# Surrogate-model predictions for known or invented materials

Compound & Method & Remark & Young's modulus [GPa] \\
\hline
melt-quenched amorphous TiAlNbO$_{x}$ (Ti:Al:Nb = 46:32:22) & ML-r2SCAN+rVV10 & a learned potential made the glass & 120 \\
amorphous Si86Lu14 oxynitride with 19% N & ML-r2SCAN+rVV10 & a learned potential made the glass & 96 \\
amorphous Si41Ni32P27 oxynitride with 17% N & ML-r2SCAN+rVV10 & a learned potential made the glass & 84 \\
a-Co–Fe–Ti–B (60 at.% Co, 13 at.% Fe, 12 at.% Ti and 15 at.% B) & ML-r²SCAN & a learned potential made the glass; the modulus is about 15% above a fully relaxed glass's & 167 \\
melt-quenched amorphous indium gallium zinc oxide (In$_{0.41}$Ga$_{0.39}$Zn$_{0.2}$O$_{1.4}$) & ML-r2SCAN+rVV10 & a learned potential made the glass & 106 \\
amorphous C50P50 at 2.008 g/cm³ & ML-r2SCAN+rVV10 & a learned potential made the glass & 120 \\
a-Nb–Mo (77 at.% Nb and 23 at.% Mo) & ML-r²SCAN & a learned potential made the glass; the modulus is about 15% above a fully relaxed glass's & 111 \\
a-Zn–Ni–Al (77 at.% Zn, 14 at.% Ni and 9 at.% Al) & ML-r²SCAN & a learned potential made the glass; the modulus is about 15% above a fully relaxed glass's & 82 \\
melt-quenched amorphous Sn–Ge–Te–S (10 at.% Sn, 30 at.% Ge, 22 at.% Te and 38 at.% S) & ML-r2SCAN+rVV10 & a learned potential made the glass & 25.4 \\
a-Bi–Cu–Au (43 at.% Bi, 40 at.% Cu and 17 at.% Au) & ML-r²SCAN & a learned potential made the glass; the modulus is about 15% above a fully relaxed glass's & 42.8 \\
amorphous Ti76Ga24 oxide & ML-r2SCAN+rVV10 & a learned potential made the glass & 121 \\
melt-quenched amorphous HfYTaO$_{x}$ (Hf:Y:Ta = 75:15:10) & ML-r2SCAN+rVV10 & a learned potential made the glass & 141 \\
amorphous Ga53Bi47 oxide & ML-r2SCAN+rVV10 & a learned potential made the glass & 62 \\
melt-quenched amorphous NbZrO$_{x}$ (Nb:Zr = 74:26) & ML-r2SCAN+rVV10 & a learned potential made the glass & 81 \\
a-Mg–Fe (78 at.% Mg and 22 at.% Fe) & ML-r²SCAN & a learned potential made the glass; the modulus is about 15% above a fully relaxed glass's & 49.2 \\
amorphous Al53La26Ta21 oxide & ML-r2SCAN+rVV10 & a learned potential made the glass & 106 \\
amorphous C61La32N7 at 2.393 g/cm³ & ML-r2SCAN+rVV10 & a learned potential made the glass & 105 \\
amorphous Si39Ir30Mo31 oxide & ML-r2SCAN+rVV10 & a learned potential made the glass & 56 \\
melt-quenched amorphous Hf-Sc-Al-O-N (cation ratio Hf:Sc:Al = 58:25:17, N/(N+O) = 0.5) & ML-r2SCAN+rVV10 & a learned potential made the glass & 160 \\
melt-quenched amorphous AlInGeO$_{x}$ (Al:In:Ge = 46:42:12) & ML-r2SCAN+rVV10 & a learned potential made the glass & 119 \\
melt-quenched amorphous La-Hf-O-N (cation ratio La:Hf = 69:31, N/(N+O) = 0.53) & ML-r2SCAN+rVV10 & a learned potential made the glass & 83 \\
amorphous Hf49Ta26Sc25 oxide & ML-r2SCAN+rVV10 & a learned potential made the glass & 132 \\
melt-quenched amorphous In–Ag–As–Se (7 at.% In, 6 at.% Ag, 8 at.% As and 79 at.% Se) & ML-r2SCAN+rVV10 & a learned potential made the glass & 18.7 \\
melt-quenched amorphous Lu–Bi–S (16 at.% Lu, 10 at.% Bi and 74 at.% S) & ML-r2SCAN+rVV10 & a learned potential made the glass & 25.5 \\
a-Nb–Al (66 at.% Nb and 34 at.% Al) & ML-r²SCAN & a learned potential made the glass; the modulus is about 15% above a fully relaxed glass's & 141 \\
melt-quenched amorphous HfBaO$_{x}$ (Hf:Ba = 87:13) & ML-r2SCAN+rVV10 & a learned potential made the glass & 123 \\
amorphous Ga48Te52 & ML-r2SCAN+rVV10 & a learned potential made the glass & 36.9 \\
melt-quenched amorphous Ge–Sb–S (43 at.% Ge, 33 at.% Sb and 24 at.% S) & ML-r2SCAN+rVV10 & a learned potential made the glass & 42.8 \\
a-Co–Zr–Nb (79 at.% Co, 11 at.% Zr and 10 at.% Nb) & ML-r²SCAN & a learned potential made the glass; the modulus is about 15% above a fully relaxed glass's & 143 \\
melt-quenched amorphous TiNbBaMgO$_{x}$ (Ti:Nb:Ba:Mg = 47:23:22:8) & ML-r2SCAN+rVV10 & a learned potential made the glass & 80 \\
melt-quenched amorphous Si–Te–S (14 at.% Si, 21 at.% Te and 65 at.% S) & ML-r2SCAN+rVV10 & a learned potential made the glass & 13.4 \\
melt-quenched amorphous Sn–Si–C–H (20 at.% Sn, 4 at.% Si, 45 at.% C and 31 at.% H, mass density 2.093 g cm⁻³) & ML-r2SCAN+rVV10 & a learned potential made the glass & 99 \\